Surrogate-model predictions

{"compound": "Cu2O", "space_group": "Pn-3m", "system": "Fe on Cu's site next to interstitial Cu", "method": "ML-estimated HSE", "remark": "shallow levels aren't counted", "donor ionization energy (+1/0) [eV]": 0.86}
{"compound": "cubic diamond (C)", "system": "H–Bi complex (H_{i}–Bi_{C})", "method": "surrogate HSE", "binding energy ((Bi_{C}–H_{i})′′ formed from Bi_{C}′ + H_{i}′, energy cost of separating the pair) [eV]": -0.33}
{"compound": "cubic Sc2O3", "space_group": "Ia-3", "system": "Re on Sc's site next to interstitial H", "method": "ML-predicted HSE", "binding energy ((Re_{Sc}–H_{i})^••• formed from Re_{Sc}^•• + H_{i}^•, energy cost of separating the pair) [eV]": -0.36}
{"compound": "ZnTe", "system": "Be diffusing interstitially, +2 charge state", "method": "estimated HSE", "migration barrier [eV]": 0.55}